At the ML-r2SCAN with hybrid band edges level, Si3Ge with an a-Be0.6Zr0.4O1.4 overlayer (remark: a learned potential made the glass; this method failed a lab check) shows an electron barrier of 2.0 eV.
According to ML-r2SCAN+rVV10, averaged at 300 K, monoclinic Li2B2Se5 (C2/c, No. 15) has a mean hole mass of 1.0 mₑ.
At the ML-r2SCAN+D4 level, the (01-12) face of trigonal YAgS2 (P3m1, No. 156) shows an ionization potential of 5.7 eV.
At the ML-r2SCAN+rVV10 level, monoclinic Cs2US3 (C2/m, No. 12) shows a formation energy of -1.7 eV/atom.
At the ML-r²SCAN level, the (10-10) face of hexagonal VWN2 (P63/mmc, No. 194) shows a work function of 4.8 eV.
At the ML-r2SCAN+U level, monoclinic Li2NiAg15O12 (P21, No. 4) shows a shear modulus of 17 GPa.
At the ML-r2SCAN+rVV10 level, amorphous Al56Si29Zr15 oxynitride with 14% N (remark: a learned potential made the glass) shows a Young's modulus of 136 GPa.
According to ML-r²SCAN, melt-quenched amorphous Ca0.47Sn0.19In0.18Ga0.16O1.36 (remark: a learned potential made the glass) has a static dielectric constant of 14.
According to ML-HSE06, an As_O center in orthorhombic ZrGeO4 (Cmc21, No. 36) (remark: further charges may be stable) has a transition level above valence band (0/-1) of 3.0 eV.
At the ML-HSE06 level, tetragonal La2MgIr4Ga3 (P-4m2, No. 115) shows an estimated band gap of 0.0 eV.
At the ML-r²SCAN level, the (100) face of cubic Zn4MoN4 (P-43m, No. 215) shows a work function of 4.0 eV.
According to ML-r²SCAN, the (10-10) face of hexagonal Sc5C3N (P63mc, No. 186) (from the bulk band edges) has an ionization potential of 3.2 eV.
At the ML-r2SCAN+rVV10 with HSE06 band edges level, W(110) on BiOCl(001) (matlockite structure) shows an electron barrier of -0.1 eV.
According to ML-r2SCAN+rVV10 with HSE06 band edges, Ir(001) on top of La-terminated La2SiO5(010) has an electron barrier of 3.1 eV.
At the ML-r²SCAN level, CuCrHfO4 (Cm) shows an electron effective mass of 2.0 m_e.
At the ML-r2SCAN+rVV10 level, FeTeGe (2L) (remark: this method failed a lab check) shows a work of separation of 0.39 J/m².